Surrogate-model predictions:

- Tl2WO4 (C2), (001) surface: ML-r²SCAN+rVV10 E_vac − E_VBM 5.93 eV